Wherever a method is named below, the value is a machine-learned estimate of what it would give, not a calculation or measurement. Some random noise has been added.

The segregation energy (best interface site versus semiconductor bulk, negative values favour pile-up) that ML-r2SCAN assigns to interstitial Sc sitting between the Ni2Si film and the Ge(110) surface (remark: an idealized interface) is -2.43 eV.
The entry for the Cl_i defect at the interface of C49-TiSi2 on Ge(001) (remark: an idealized interface) records the ML-r2SCAN segregation energy (minimum dopant energy over interface sites minus its energy within the semiconductor) as -3.9 eV.
This section concerns the In-on-Si substitution at the Si(110) face beneath a layer of ScAl3 (remark: an idealized interface), whose segregation energy (negative when the best interface site is more stable than a site inside the semiconductor) in ML-r2SCAN is -1.7 eV.
In the ML-r2SCAN description of F at an interstitial site at the interface between Y3Ge5 and Si(111) (remark: an idealized interface), the dopant segregation energy (positive if the dopant prefers the semiconductor interior to every interface site) is -2.7 eV.
In the ML-r2SCAN description of B occupying one Ge site at the junction of amorphous Al2Si2O7 and Ge(001) (remark: an idealized interface; a learned potential made the glass), the dopant segregation energy (best interface site relative to the semiconductor interior, negative if the interface is preferred) is about -2.6 eV.
For the Be/Si(110) heterointerface hosting a single Zr interstitial (remark: an idealized interface), we find the ML-r2SCAN minimum segregation energy (interface minus semiconductor interior, at the most favourable site) to be -2.5 eV.
In ML-r2SCAN, the interfacial segregation energy associated with the Ga-on-Si substitution at the plane of contact between amorphous Al0.9Mg0.1O1.45 and SiGe(001) (remark: an idealized interface; a learned potential made the glass) is 0.37 eV.
For V3Si (A15) on SiGe(110) with interstitial H at the interface (remark: an idealized interface), ML-r2SCAN gives the interface segregation energy (referenced to the dopant inside the semiconductor, negative if the best interface site attracts it) as -1.38 eV.
The value we adopt for the ML-r2SCAN interface segregation energy (lowest-energy interface site minus semiconductor bulk site) of a single Cl interstitial at the Y3Si5/Ge(110) interface (remark: an idealized interface) is -4.4 eV.
Entry for a single O interstitial at the buried interface of Cr-covered SiGe(001) (remark: an idealized interface): ML-r2SCAN dopant segregation energy (best interface site relative to the semiconductor interior, negative if the interface is preferred) = about -1.2 eV.
Note that the ML-r2SCAN segregation energy (minimum dopant energy over interface sites minus its energy within the semiconductor) for the Co_i defect at the plane of contact between Au2Ga and Ge(001) (remark: an idealized interface) is about -1.8 eV.
For substitutional Ga on the Si site where In meets Si(110) (remark: an idealized interface), ML-r2SCAN gives the energy of segregation (dopant at the optimal interface site minus dopant in the semiconductor) as -0.70 eV.
The segregation energy (dopant energy at the best interface site minus that inside the semiconductor) for the Co interstitial at the interface of Ir2Si (Co2Si type) on SiGe(001) (remark: an idealized interface), according to ML-r2SCAN, is about -1.8 eV.
Density functional theory with ML-r2SCAN puts the best-site segregation energy (interface minus semiconductor interior) for one Se atom in place of a host Si atom at the interface of PdCu3 on SiGe(110) (remark: an idealized interface) at about -2.0 eV.
Using ML-r2SCAN, we find that the segregation energy (dopant energy at the best interface site minus that inside the semiconductor) for the Hf interstitial placed at the amorphous Zr0.9Al0.1O1.95-on-Si(001) interface (remark: an idealized interface; a learned potential made the glass) is -2.58 eV.
For the best-site segregation energy for B at an interstitial site sitting between the Zr5Ge3 film and the Ge(110) surface (remark: an idealized interface), the ML-r2SCAN value is about -3.2 eV.
In the case of Ga on the Si sublattice at the interface that Si(111) forms with LaSe (remark: an idealized interface), the segregation energy (dopant energy at the best interface site minus that inside the semiconductor) from ML-r2SCAN is -1.1 eV.
Turning to the TaGe2 (CrSi2 type)/Si(001) interface with interstitial N (remark: an idealized interface), the ML-r2SCAN dopant segregation energy amounts to -2.37 eV.
